Be12H17Cl3N2Pd (space group P3) / ML-r2SCAN+rVV10 shifted to the HSE06 gap / efficiency of an ideal solar cell 0.5 μm thick by direct absorption 1.7 %
zinc molybdate (space group Cmcm) / ML-r2SCAN shifted to the HSE06 gap / efficiency of an ideal solar cell 0.5 μm thick by direct absorption 0.0 %